{"compound": "a-SiO2/a-HfO2 interface with Nb–Ac oxide interlayer (cation ratio 75:25)", "method": "ML-DFT (r2SCAN)", "remark": "a learned potential made the glass; this method failed a lab check; the HfO2 is largely crystalline", "threshold shift [V]": -0.29}
{"compound": "a-SiO2/a-HfO2 interface with Dy–In oxide interlayer (cation ratio 75:25)", "method": "ML-DFT (r2SCAN)", "remark": "a learned potential made the glass; this method failed a lab check; the HfO2 is largely crystalline", "threshold shift [V]": -0.32}
{"compound": "a-SiO2/a-HfO2 interface with Mg–Tl oxide interlayer (cation ratio 50:50)", "method": "ML-DFT (r2SCAN)", "remark": "a learned potential made the glass; this method failed a lab check; the HfO2 is largely crystalline", "threshold shift [V]": -0.83}
{"compound": "amorphous SiO2/HfO2 with an oxide layer of 75% Be and 25% Mg", "method": "ML-DFT (r2SCAN)", "remark": "a learned potential made the glass; this method failed a lab check; the HfO2 is largely crystalline", "threshold shift [V]": -0.03}
{"compound": "a-SiO2/a-HfO2 interface with Tb–Dy oxide interlayer (cation ratio 50:50)", "method": "ML-DFT (r2SCAN)", "remark": "a learned potential made the glass; this method failed a lab check; the HfO2 is largely crystalline", "threshold shift [V]": -0.40}
{"compound": "a-SiO2/a-HfO2 interface with Nb–Tl oxide interlayer (cation ratio 75:25)", "method": "ML-DFT (r2SCAN)", "remark": "a learned potential made the glass; this method failed a lab check; the HfO2 is largely crystalline", "threshold shift [V]": -0.43}
{"compound": "amorphous SiO2/HfO2 with an oxide layer of Sc, at 3.6×10¹⁴ cations/cm²", "method": "ML-DFT (r2SCAN)", "remark": "a learned potential made the glass; this method failed a lab check; the HfO2 is largely crystalline", "threshold shift [V]": -0.12}
{"compound": "SiO2/HfO2 (amorphous, oxide dipole layer with Dy/Ra = 50/50, Dy + Ra dose: 10.9×10¹⁴ atoms/cm²)", "method": "ML-DFT (r2SCAN)", "remark": "a learned potential made the glass; this method failed a lab check; the HfO2 is largely crystalline", "threshold shift [V]": -0.77}
{"compound": "amorphous SiO2/HfO2 with an oxide layer of 75% P and 25% Sn", "method": "ML-DFT (r2SCAN)", "remark": "a learned potential made the glass; this method failed a lab check; the HfO2 is largely crystalline", "threshold shift [V]": -0.42}
{"compound": "a-SiO2/a-HfO2 interface with Sc–Sm oxide interlayer (cation ratio 50:50)", "method": "ML-DFT (r2SCAN)", "remark": "a learned potential made the glass; this method failed a lab check; the HfO2 is largely crystalline", "threshold shift [V]": -0.32}
{"compound": "a-SiO2/a-HfO2 interface with Mo–Ga oxide interlayer (cation ratio 75:25)", "method": "ML-DFT (r2SCAN)", "remark": "a learned potential made the glass; this method failed a lab check; the HfO2 is largely crystalline", "threshold shift [V]": -0.11}
{"compound": "amorphous SiO2/HfO2 with an oxide layer of 50% Po and 50% Y", "method": "ML-DFT (r2SCAN)", "remark": "a learned potential made the glass; this method failed a lab check; the HfO2 is largely crystalline", "threshold shift [V]": -0.74}
{"compound": "a-SiO2/a-HfO2 interface with Sc–Rb oxide interlayer (cation ratio 75:25)", "method": "ML-DFT (r2SCAN)", "remark": "a learned potential made the glass; this method failed a lab check; the HfO2 is largely crystalline", "threshold shift [V]": -0.68}
{"compound": "a-SiO2/a-HfO2 interface with Th–Ti oxide interlayer (cation ratio 75:25)", "method": "ML-DFT (r2SCAN)", "remark": "a learned potential made the glass; this method failed a lab check; the HfO2 is largely crystalline", "threshold shift [V]": -0.30}
{"compound": "a-SiO2/a-HfO2 interface with Ta–Hg oxide interlayer (cation ratio 75:25)", "method": "ML-DFT (r2SCAN)", "remark": "a learned potential made the glass; this method failed a lab check; the HfO2 is largely crystalline", "threshold shift [V]": -0.52}
{"compound": "amorphous SiO2/HfO2 with an oxide layer of 75% Ti and 25% Sc", "method": "ML-DFT (r2SCAN)", "remark": "a learned potential made the glass; this method failed a lab check; the HfO2 is largely crystalline", "threshold shift [V]": -0.07}
{"compound": "amorphous SiO2/HfO2 with an oxide layer of Gd, at 10.9×10¹⁴ cations/cm²", "method": "ML-DFT (r2SCAN)", "remark": "a learned potential made the glass; this method failed a lab check; the HfO2 is largely crystalline", "threshold shift [V]": -0.45}
{"compound": "a-SiO2/a-HfO2 interface with Pa–Zr oxide interlayer (cation ratio 75:25)", "method": "ML-DFT (r2SCAN)", "remark": "a learned potential made the glass; this method failed a lab check; the HfO2 is largely crystalline", "threshold shift [V]": -0.16}
{"compound": "a-SiO2/a-HfO2 interface with Tb–Ca oxide interlayer (cation ratio 75:25)", "method": "ML-DFT (r2SCAN)", "remark": "a learned potential made the glass; this method failed a lab check; the HfO2 is largely crystalline", "threshold shift [V]": -0.56}
{"compound": "amorphous SiO2/HfO2 with an oxide layer of 75% In and 25% Ti", "method": "ML-DFT (r2SCAN)", "remark": "a learned potential made the glass; this method failed a lab check; the HfO2 is largely crystalline", "threshold shift [V]": -0.11}
{"compound": "a-SiO2/a-HfO2 interface with Nd–Ta oxide interlayer (cation ratio 50:50)", "method": "ML-DFT (r2SCAN)", "remark": "a learned potential made the glass; this method failed a lab check; the HfO2 is largely crystalline", "threshold shift [V]": -0.30}
{"compound": "a-SiO2/a-HfO2 interface with Ba–Ta oxide interlayer (cation ratio 50:50)", "method": "ML-DFT (r2SCAN)", "remark": "a learned potential made the glass; this method failed a lab check; the HfO2 is largely crystalline", "threshold shift [V]": -0.78}
{"compound": "stack with Mo oxide between amorphous SiO2 and amorphous HfO2", "method": "ML-DFT (r2SCAN)", "remark": "a learned potential made the glass; this method failed a lab check; the HfO2 is largely crystalline", "threshold shift [V]": -0.25}
{"compound": "amorphous SiO2/HfO2 with an oxide layer of 50% Tc and 50% Tb", "method": "ML-DFT (r2SCAN)", "remark": "a learned potential made the glass; this method failed a lab check; the HfO2 is largely crystalline", "threshold shift [V]": -0.28}
{"compound": "a-SiO2/a-HfO2 interface with Ti–Mg oxide interlayer (cation ratio 75:25)", "method": "ML-DFT (r2SCAN)", "remark": "a learned potential made the glass; this method failed a lab check; the HfO2 is largely crystalline", "threshold shift [V]": -0.13}
{"compound": "a-SiO2/a-HfO2 interface with Ta–Gd oxide interlayer (cation ratio 75:25)", "method": "ML-DFT (r2SCAN)", "remark": "a learned potential made the glass; this method failed a lab check; the HfO2 is largely crystalline", "threshold shift [V]": -0.17}
{"compound": "a-SiO2/a-HfO2 interface with Lu–W oxide interlayer (cation ratio 75:25)", "method": "ML-DFT (r2SCAN)", "remark": "a learned potential made the glass; this method failed a lab check; the HfO2 is largely crystalline", "threshold shift [V]": -0.12}
{"compound": "a-SiO2/a-HfO2 interface with Be–Ge oxide interlayer (cation ratio 75:25)", "method": "ML-DFT (r2SCAN)", "remark": "a learned potential made the glass; this method failed a lab check; the HfO2 is largely crystalline", "threshold shift [V]": 0.13}
{"compound": "a-SiO2/a-HfO2 interface with Hg–Nb oxide interlayer (cation ratio 50:50)", "method": "ML-DFT (r2SCAN)", "remark": "a learned potential made the glass; this method failed a lab check; the HfO2 is largely crystalline", "threshold shift [V]": -0.59}
{"compound": "amorphous SiO2/HfO2 with an oxide layer of 75% Dy and 25% Ag", "method": "ML-DFT (r2SCAN)", "remark": "a learned potential made the glass; this method failed a lab check; the HfO2 is largely crystalline", "threshold shift [V]": -0.69}
{"compound": "amorphous SiO2/HfO2 with an oxide layer of Sr, at 3.6×10¹⁴ cations/cm²", "method": "ML-DFT (r2SCAN)", "remark": "a learned potential made the glass; this method failed a lab check; the HfO2 is largely crystalline", "threshold shift [V]": -1.15}
{"compound": "a-SiO2/a-HfO2 interface with Bi–Ta oxide interlayer (cation ratio 50:50)", "method": "ML-DFT (r2SCAN)", "remark": "a learned potential made the glass; this method failed a lab check; the HfO2 is largely crystalline", "threshold shift [V]": -0.47}